Values estimated by a neural network for known or invented materials:

[ML-r2SCAN] HfPd5Mg2 in I4/mmm: plasma frequency ω_p = 3.68 eV
[ML-r2SCAN] Lu2Co3Ru in R-3m: plasma frequency ω_p = 3.76 eV
[ML-r2SCAN] Y4AuZn2Al in R-3m: plasma frequency ω_p = 3.40 eV
[ML-r2SCAN] Y4CoPd3 in Pmm2: plasma frequency ω_p = 3.03 eV
[ML-r2SCAN+rVV10] Sc4SbTe2Se in P2/m: plasma frequency ω_p = 3.41 eV
[ML-r2SCAN] Zr5TiC6 in C2/m: plasma frequency ω_p = 3.30 eV
[ML-r2SCAN] Sc2MgCo in P4/mmm: plasma frequency ω_p = 3.85 eV
[ML-r2SCAN] Ni6GeSb in Pmm2: plasma frequency ω_p = 4.57 eV
[ML-r2SCAN] Ca2RhPb3Zn4 in P-4m2: plasma frequency ω_p = 4.16 eV
[ML-r2SCAN] Zn3Cu2As in Cmmm: plasma frequency ω_p = 6.21 eV
[ML-r2SCAN] Sc4MgFe2Ni in Cmcm: plasma frequency ω_p = 2.64 eV
[ML-r2SCAN+rVV10] Ti2SeS3 in R-3m: plasma frequency ω_p = 0.77 eV